Output of a DFT surrogate

We ran ML-G0W0 with spin-orbit coupling on PSe in No. 165 and found that its estimated E_gap is 2.13 eV.